Surrogate-model predictions

According to estimated r2SCAN+rVV10, an orthorhombic TaNi3(010)/cubic ZnTe(110) junction (remark: this method failed a lab check: work of separation) has a work of separation (WoS) of 2.23 J/m2.
At the estimated r2SCAN+rVV10 level, P4/mmm CuAu(110) on C2/c Cu6Sn5(110) shows a work of separation (WoS) of 2.16 J/m2.